Values estimated by a neural network for possibly hypothetical materials (not calculations).

Crystal	Symmetry	Functional	Refractive index at 589 nm (along c)
FeInNa2F8	Cmmm	ML-r²SCAN+U shifted to the HSE06 gap	1.5
Mn2SrO4	Fddd	ML-r²SCAN+U shifted to the HSE06 gap	2.0
Bi3Ag11ThRbS6	P-1	ML-r²SCAN+rVV10 shifted to the HSE06 gap	3.7
beta-GaBr2	-	ML-r²SCAN+rVV10 shifted to the HSE06 gap	2.0